Estimates for ideal, clean interfaces

interface between Cr(110) and NaF(110) (rock salt structure) by surrogate r2SCAN+rVV10 (remark: this method failed a lab check: a work of adhesion's change between two substrates) -> separation work 0.8 J/m2
Pa-3 PdAs2(100) on C2/m Ga2O3(100) by surrogate r2SCAN+rVV10 (remark: this method failed a lab check: work of separation) -> ideal work of separation (W_sep) 0.4 J/m2